Estimates, from a fitted model

For each compound: ML-estimated band gap [eV]; ML-estimated room-temperature thermal conductivity [W/m·K]; ML-estimated formation energy [eV/atom]; ML-estimated average volume per atom [Å^3]
RbSmZnSe3: 2.46 1.06 -1.60 29.1
Ba2CdSeO6: 3.08 2.85 -2.11 14.14
Cu3WSSe3: 2.03 2.91 -0.44 21.8
K3Sc3Si7Se20: 1.97 1.01 -1.05 26.8
Cs9In13S24: 3.20 1.10 -1.10 30.7
Ca3SmInSe6: 2.23 0.79 -1.82 26.0
EuSiHgSe4: 2.16 0.78 -1.04 26.9
Mg0.94Zn0.06V2O6: 2.37 4.00 -2.54 11.67
Sr2Cu(FS)2: 1.92 1.92 -2.59 18.18
RbPbI2.2Br0.8: 2.04 0.251 -1.12 41.5
ZrS0.1Se1.9: 1.11 4.67 -1.52 24.9
TiSnTe4: 0.10 1.02 -0.51 29.4
GdZnO3 (Pnma, no. 62): 4.27 3.52 -2.73 12.07
Ba9Hf3Ge2Se19: 1.69 0.52 -1.79 29.6
MnP2S6: 2.62 4.27 -0.50 21.9
Si3N3.8P0.2: 5.02 39.4 -1.18 10.95
FeBrSe: 1.42 3.33 -0.55 23.6
Mn2Te2Ir3S6: 0.82 3.21 -0.59 19.23
Lu0.41Nd0.59VO4 (I41/amd, no. 141): 3.59 6.6 -3.15 13.82
Pb2WS5 (C2/m, no. 12): 1.99 0.92 -0.52 24.5
V4GaN8: 1.13 8.9 -0.62 11.49
BaMgSnS4: 2.82 1.09 -1.43 26.9
GeSbTe3: 0.43 0.69 -0.13 31.3
Bi2B4CuO10: 2.66 2.53 -2.07 11.37
Zn0.95Ca0.05O: 3.27 12.7 -1.86 12.26
Sr3V2(SeO4)4: 2.74 1.55 -2.04 14.56
Rb0.1Ni0.9O: 3.33 9.0 -1.29 10.42
KSnSbSe5: 1.45 0.69 -0.55 29.7
KLu7Se11: 1.92 1.78 -1.99 27.2
NaGaSe2 (R-3m): 2.84 1.80 -1.03 23.2
Fe0.8835Mg0.0465O (R-3m): 1.15 4.92 -1.55 10.12
CoOSSr: 1.38 2.60 -1.85 17.94